Within ML-DFT (r2SCAN), rhombohedral Sc8NAs3S3 in R-3m is found to have a lowest plasma frequency of 2.49 eV.
Na2TlBe4InO8 in P4mm was studied in ML-r²SCAN+rVV10, where its cohesive energy equals 5.07 eV/atom.